# Predictions of a model fitted to DFT for known or invented materials

Formula  Symmetry  System  Functional  Remark  Result
ML HfSe2/Al(100)  -  -  ML-r2SCAN+rVV10  -  unrelaxed W_sep 0.38 J m⁻²
trigonal Si3N4(10-10) on cubic BeSe(100)  -  -  ML-r2SCAN+rVV10  this method failed a lab check  interface separation energy 1.96 J m⁻²
Ni4O8PbSi  F-43m, cubic  -  ML-r2SCAN+U and HSE06  -  ε(0) 10.0
CuInSTe  Cc, monoclinic  temperature: 300  ML-r2SCAN+rVV10  -  average lattice thermal conductivity κL at 300 K without isotope scattering (Boltzmann transport equation, r2SCAN) 6.6 W/mK
Cr4MnS8Zn  F-43m, cubic  -  ML-DFT-r2SCAN  -  predicted E_gap 1.30 eV
amorphous silicon aluminum titanium oxide (Al/(Si+Al+Ti) = 0.28, Ti/(Si+Al+Ti) = 0.05)  -  -  ML-DFT-r2SCAN  a learned potential made the glass  formation energy -2.96 eV atom⁻¹
GaNO2Zn2  Cmc2_1, orthorhombic  interstitial Na  an ML model of the study of a defect (r2SCAN, against HSE06's band edges)  further charges may be stable  ΔHf of the defect at EF = E_VBM + Eg/2 in its most favorable growth limit 1.84 eV
Bi3La10Sb3  P-62m, hexagonal  -  ML-r2SCAN+rVV10  -  heat of formation -1.10 eV atom⁻¹
CoGd3HgNiRa  C2/m, monoclinic  -  ML-DFT-r2SCAN  -  heat of formation -0.18 eV atom⁻¹
Ca2O4Zr  Pbam, orthorhombic  Nb at the Zr position  ML-DFT-HSE06  further charges may be stable  acceptor ionization energy (-1/0) 5.13 eV
Cu2CdGeSe2S2  Pmn21  at 300 K  ML-DFT-r2SCAN  -  kL (no isotope scattering) 3.5 W/mK
P4Ru4U3  Immm, orthorhombic  -  ML-DFT-r2SCAN  -  heat of formation -0.94 eV atom⁻¹
B18Fe2Mn3Tc2  I4_1/acd, tetragonal  -  ML-DFT-r2SCAN  -  heat of formation -0.25 eV atom⁻¹
amorphous Ge16Sb10Ga14Se60  -  -  an ML model of a learned potential  -  mass density 4.70 g/cc
amorphous Zr66La29Si5 oxide  -  -  ML-r2SCAN with HSE06's shift  a learned potential made the glass; this method failed a lab check  predicted Tauc gap 5.23 eV
Pd (palladium)  -  dilute Al impurity  ML-DFT-r2SCAN  -  E_sol relative to the pure solute element -2.68 eV